# Values estimated by a neural network for possibly hypothetical materials (not calculations)

With ML-DFT (r2SCAN), we obtain for BaCa2Cu2F15 (Pnnm, no. 58) a CBM effective mass of 15.4 m_e. Calculations on BaMgSnAs2 (P21/c, no. 14) with ML-r²SCAN+rVV10 yield a CBM effective mass of 0.42 m_e. With ML-r²SCAN+U, we obtain for MgBi2O4 (Fd-3m, no. 227) a CBM effective mass of 0.59 m_e. Calculations on ZnHf2Zr3Ta2O16 (P1, no. 1) with ML-DFT (r2SCAN) yield a CBM effective mass of 3.7 m_e. With ML-DFT (r2SCAN), we obtain for NaCu3Ta4O12 (Im-3, no. 204) a CBM effective mass of 0.59 m_e. Calculations on Cs2NaScI6 (Fm-3m, no. 225) with ML-r²SCAN+rVV10 yield a CBM effective mass of 2.52 m_e. Calculations on RbIrCl6 (C2) with ML-r²SCAN+rVV10 yield a CBM effective mass of 12.1 m_e. With ML-DFT (r2SCAN), we obtain for Rb2GeW3O12 (P4332, no. 212) a CBM effective mass of 2.63 m_e. With ML-r²SCAN+rVV10, we obtain for Pb2Te5 (P1, no. 1) a CBM effective mass of 0.236 m_e. Calculations on Se6H15TaO4 (C2) with ML-r²SCAN+rVV10 yield a CBM effective mass of 4.2 m_e. With ML-DFT (r2SCAN), we obtain for K3ErSi2O7 (P63/mcm, no. 193) a CBM effective mass of 0.55 m_e. Calculations on Cs4PbI6 (R-3c, no. 167) with ML-r²SCAN+rVV10 yield a CBM effective mass of 1.20 m_e. With ML-r²SCAN+rVV10, we obtain for BaSr2Mg6N6 (P2/c, no. 13) a CBM effective mass of 0.47 m_e. Calculations on MgSiSbP (I212121, no. 24) (carriers: electrons) with ML-HSE06 with spin-orbit coupling where it matters, over all directions yield a CBM effective mass of 0.32 m_e. Calculations on NaCeCu2F8 (I422, no. 97) with ML-r²SCAN+U yield a CBM effective mass of 6.9 m_e. Calculations on AgYF4 (Pnma, no. 62) with ML-DFT (r2SCAN) yield a CBM effective mass of 0.61 m_e. Calculations on BaRuO4 (P21/c, no. 14) with ML-DFT (r2SCAN) yield a CBM effective mass of 15.9 m_e. Calculations on Sr2NdGaO5 (Cmc21) with ML-DFT (r2SCAN) yield a CBM effective mass of 0.44 m_e. Calculations on La(SeH)3 (C2/c, no. 15) with ML-DFT (r2SCAN) yield a CBM effective mass of 0.98 m_e. With ML-r²SCAN+rVV10, we obtain for K2YInBr6 (R3, no. 146) a CBM effective mass of 2.04 m_e. Calculations on GaAlAsTe (P3m1, no. 156) with ML-r²SCAN+rVV10 yield a CBM effective mass of 0.34 m_e. Calculations on BaSrYTaO6 (R3, no. 146) with ML-DFT (r2SCAN) yield a CBM effective mass of 0.87 m_e. With ML-r²SCAN+rVV10, we obtain for Sr2LaUS6 (Pm, no. 6) a CBM effective mass of 6.0 m_e. With ML-DFT (r2SCAN), we obtain for LaWN3 (Cc, no. 9) a CBM effective mass of 0.77 m_e. Calculations on CsHgBiI6 (P312, no. 149) with ML-r²SCAN+rVV10 yield a CBM effective mass of 0.76 m_e. With ML-r²SCAN+rVV10, we obtain for TcCl2F2 (Immm, no. 71) a CBM effective mass of 4.8 m_e. With ML-DFT (r2SCAN), we obtain for Ag2MoO4 (Fd-3m) a CBM effective mass of 1.14 m_e. Calculations on RbYSeS (P63mc, no. 186) with ML-r²SCAN+rVV10 yield a CBM effective mass of 0.57 m_e. Calculations on BiInSe3 (R-3m, no. 166) with ML-DFT (r2SCAN) yield a CBM effective mass of 0.210 m_e. Calculations on Ba3As2S7 (C2/c, no. 15) with ML-r²SCAN+rVV10 yield a CBM effective mass of 1.60 m_e. Calculations on In2PoTe2 (I41md, no. 109) with ML-r²SCAN+rVV10 yield a CBM effective mass of 0.219 m_e. With ML-DFT (r2SCAN), we obtain for KZnAsO4 (P63, no. 173) a CBM effective mass of 0.46 m_e.